Within ML-r2SCAN with hybrid band edges, an amorphous Al2O3/monolayer MoSe2 stack (remark: a learned potential made the glass; this method failed a lab check) is found to have a conduction band discontinuity (barrier for electrons) of 1.70 eV.

Within ML-r2SCAN+rVV10, Ru(0001) on top of LaScO3(010) (remark: this method failed a lab check) is found to have a work of separation W_sep of 1.50 J/m2.

Within ML-r2SCAN+rVV10, orthorhombic Mn3AsTe2(105) (Immm) is found to have a surface energy σ of 0.55 J/m2.

Mn2Co3Al (Cmmm) was studied in ML-r²SCAN, where its predicted E_gap equals 0.00 eV.

Within ML-r²SCAN, triclinic LiMgSn2Ta3MoO16 (P1) is found to have a formation energy of -2.56 eV/atom.

Within ML-r²SCAN, the (211) surface of BaLi2EuSn2Rh (Ima2) is found to have a work function Φ of 3.00 eV.

tetragonal Zr4Mo3 (I4/mmm) was studied in ML-r2SCAN+rVV10, quasi-harmonic to first order, where its r2SCAN-calculated average linear thermal expansivity at T = 300 K equals 6.5 ppm/°C.

Within an ML model of a dielectric-dependent hybrid + SOC, KTaO3/SrTi0.75Ge0.25O3 on KTa0.25Nb0.75O3(001) (remark: this method failed a lab check) is found to have a valence-band offset (KTaO3 minus SrTi0.75Ge0.25O3) of -0.37 eV.

Within ML-HSE, monoclinic NaV4B3N2 (Cm) is found to have a predicted E_gap of 0.00 eV.

Ti3Ir3Al (Cmcm) was studied in ML-r²SCAN, where its predicted E_gap equals 0.00 eV.

A dilute Ta solute in rhombohedral Sn (elemental tin) (R-3m) was studied in ML-r2SCAN+rVV10, where its E_sol relative to the pure solute element equals 2.78 eV.

Within ML-r²SCAN, monoclinic SrIn2Ga8Pd4(001) (C2/m) is found to have a surface energy σ of 0.76 J/m2.

Within ML-r²SCAN, Al3CoSi18B6 (I4mm) (remark: without LO-TO splitting) is found to have a highest Γ-point phonon frequency of 702 1/cm.

Y5La2Cu6 (R-3m) was studied in ML-r²SCAN, where its Drude plasma energy ħΩ_p equals 2.92 eV.

monoclinic La6Pt2Se3S (C2/m) was studied in ML-r2SCAN+rVV10, where its predicted E_gap equals 0.00 eV.

The (10-10) face of hexagonal ZrP (zirconium monophosphide) (P6_3/mmc) was studied in ML-r²SCAN, where its work function Φ equals 4.04 eV.

Within ML-r2SCAN+rVV10 with HSE06 band edges, monolayer WSi2N4 contacted by RuO2(110) (remark: this method failed a lab check) is found to have an electron injection barrier of 2.06 eV.

Au_i migration in rhombohedral Bi8Au9 (R-3m) (path: the easiest) was studied in ML-r2SCAN+rVV10 on a learned potential's paths, where its migration barrier Em equals 0.37 eV.

Within ML-HSE, monoclinic PbAg2HgSeS3 (Cm) is found to have a predicted E_gap of 0.18 eV.

Y7ZrMg4N16 (P-1) was studied in ML-r²SCAN, where its bulk modulus B0 equals 125 GPa.

Within ML-r²SCAN, orthorhombic Sc2ZrN3(011) (Immm) is found to have a work function Φ of 2.60 eV.

a-Te55S31Sb14 was studied in ML-r2SCAN+D3 (remark: a learned potential made the glass), where its ΔEf equals 0.02 eV/atom.

Within ML-r2SCAN+rVV10 with HSE06 band edges, a hydrogen interstitial (H_i) in monoclinic BS2 (boron disulfide) (P2_1/c) (remark: further charges may be stable) is found to have an ε(0/−1) − Ev of 1.60 eV.

Nitrogen incorporated on the oxygen sublattice (NO) in triclinic Hf3ZrO8 (P1) (at the allowed chemical potentials that minimize its formation energy) was studied in ML-r2SCAN with HSE06 band edges (remark: further charges may be stable), where its energy of defect formation with the Fermi level at the gap centre equals 1.15 eV.